In3AsP2 (space group #9) by ML-r2SCAN and r2SCAN+rVV10 → high-frequency relative permittivity 11
ZnBaSbF (space group #129), antisite antimony on the fluorine sublattice (Sb_F) by ML-r2SCAN with HSE06 band edges (remark: further charges may be stable) → donor level (0/+) above Ev 0.3 eV
VHgCu2Te2Se2 (space group #5) by ML-r2SCAN+rVV10 (remark: without LO-TO splitting) → highest Γ-point phonon frequency 304 cm^-1
NbSi3 on amorphous Al2O3 with 2 O/nm² between them by ML-r²SCAN (remark: a learned potential made the glass; this method failed a lab check) → effective work function of the metal on the dielectric 4.2 eV
aluminum ruthenium rhodium oxide AlRu10Rh16O (space group #115) by ML-r2SCAN+rVV10 → compression modulus 302 GPa
BaEu2NiO5 (space group Immm) by ML-r2SCAN+U → intraband plasma frequency 0.7 eV
VTi2Nd2Sb2O13 (001) (space group #2) by ML-r²SCAN (remark: 4f levels left out) → ionisation energy 3.9 eV
lutetium rhodium molybdenum oxide LuRhMoO6 (space group #9) by ML-r²SCAN (remark: without LO-TO splitting) → highest Γ-point phonon frequency 811 cm^-1
copper cadmium indium boride Cu2CdIn2B5 (space group #8), neutral cadmium vacancy (V_Cd), Cd-rich by ML-r²SCAN → ΔEf 0.6 eV
Y-Cu-Pb compound Y2Cu2Pb (space group #65) by ML-r²SCAN → predicted VBM–CBM gap 0.0 eV
Ba8Sr2Ac (space group C2/m) by ML-r²SCAN → elastic shear modulus 6 GPa
Ti-Cr-Fe-Co compound Ti2CrFe3Co18 (space group #81) by ML-r²SCAN → average linear thermal expansivity at T = 300 K 11 10⁻⁶/K